# Predictions of a model fitted to DFT for known or invented materials (not simulated directly)

When tetragonal Fe2B(101) grown on fcc Au(111) is calculated with ML-r²SCAN+rVV10 (remark: this method failed a lab check), the ideal work of separation (W_sep) is 2.8 J m⁻².
We ran ML-HSE06 + SOC on Zn0.4375Cd0.5625Se/Hg0.625Cd0.375S on InP(001) (remark: this method failed a lab check) and found that its valence-band offset (Zn0.4375Cd0.5625Se minus Hg0.625Cd0.375S) is 0.1 eV.
When B6 H4 N4 Sc9 (P3m1) is calculated with ML-DFT-r2SCAN, the estimated band-gap energy is 0.0 eV.
We ran ML-r²SCAN+rVV10 on Ba1 S10 Si2 W2 (Cmcm) and found that its effective mass of a hole (m*_h) is 2.5 m₀.
When the V_O^{0} defect in Ba6 Hg3 N10 O14 Y12 (P3m1) (under oxygen-rich conditions) is calculated with ML-DFT-r2SCAN, the E_f is 4.1 eV.
We ran ML-DFT-r2SCAN on AgZr2S4 (Fd-3m) and found that its estimated band-gap energy is 0.0 eV.
We ran an ML model of a dielectric-dependent hybrid + SOC on a β-Al0.5In0.25Ga1.25O3/β-(Al0.75Ga0.25)2O3 heterostructure grown on β-Ga2O3(−201) (remark: this method failed a lab check) and found that its conduction-band offset (β-Al1.5Ga0.5O3 minus β-Al0.5In0.25Ga1.25O3) is 0.9 eV.
We ran ML-r²SCAN+rVV10 with HSE06 band edges on a hexagonal Ho(10-10) contact on hexagonal SrAgP(10-10) (remark: this method failed a lab check; 4f levels left out) and found that its n-type Schottky barrier height is 0.8 eV.
When Ag1 Po2 Sc1 (P3m1) is calculated with ML-r²SCAN+rVV10, the m_e* is 0.9 m₀.
When monolayer MoS2 on PtTe is calculated with ML-r²SCAN+rVV10 with HSE06 band edges (remark: this method failed a lab check), the n-type Schottky barrier height is 0.7 eV.
When the Pm_Te defect in Ge1 O6 Te2 (P21/c) (at the chemical potential limit most favorable to the defect) is calculated with ML-r²SCAN with HSE06 band edges (remark: further charges may be stable), the defect formation energy E^f for a mid-gap Fermi level is 2.7 eV.
When tetragonal trirutile CrTa2O6 is calculated with ML-DFT-r2SCAN, the heat of formation is -2.8 eV/atom.
We ran ML-r²SCAN+rVV10 with HSE06 band edges on WSi2N4 monolayer/Rh(110) (remark: this method failed a lab check) and found that its n-type Schottky barrier height is 0.7 eV.
When the (0001) surface plane of Ge1 H6 K2 O6 (R-3) is calculated with ML-DFT-r2SCAN, the specific surface energy is 0.2 J m⁻².
When Fm-3m CaF2(110) on Fmmm Cs2P3(001) is calculated with ML-r²SCAN+rVV10 with HSE06 band edges, the valence-band offset (CaF2 minus Cs2P3) is -6.4 eV.
When non-crystalline Ta-Si-La-Ti-O (cation ratio Ta:Si:La:Ti = 35:27:22:16) is calculated with ML-DFT-r2SCAN (remark: a learned potential made the glass), the total dielectric constant (electronic + ionic) is 16.
We ran ML-DFT-r2SCAN on the (10-11) surface plane of Ag1 Hf2 W1 (P63/mmc) and found that its specific surface energy is 2.1 J m⁻².
We ran ML-DFT-r2SCAN on BaTa16In3Pd2Ru7 (Imm2) and found that its K_0 is 156 GPa.
When P63/mmc MoTe2(0001) on C2/c Nb2O5(100) is calculated with ML-r²SCAN+rVV10 with HSE06 band edges, the valence-band offset (MoTe2 minus Nb2O5) is 3.3 eV.
We ran ML-DFT-r2SCAN on Mo1 N2 Zn1 (R3m) and found that its estimated band-gap energy is 0.3 eV.
We ran ML-DFT-HSE06 on Br6 Rb3 Tl1 (P21/c) and found that its estimated band-gap energy is 2.9 eV.
When amorphous In16Ge28Se56 is calculated with ML-r²SCAN+rVV10 (remark: a learned potential made the glass), the mass per unit volume is 5.0 g/cm³.
When an In0.125Al0.1875Ga0.6875As0.1875Sb0.8125/InAsP (P fraction 0.4375) heterostructure grown on InAs0.8125Sb0.1875(001) is calculated with ML-HSE06 + SOC (remark: this method failed a lab check), the conduction-band offset (InAs0.5625P0.4375 minus In0.125Al0.1875Ga0.6875As0.1875Sb0.8125) is -0.6 eV.
We ran ML-r²SCAN+rVV10 on Hf2 Na1 S6 (C2/m) (remark: without LO-TO splitting) and found that its ω_max(Γ) is 449 1/cm.